Properties predicted by machine learning (not simulated directly).

[ML-r2SCAN shifted to the HSE06 gap] potassium neodymium vanadium oxide K3NdV2O8 (P-3m1): E_onset (direct absorption, α = 1/μm) = 5.16 eV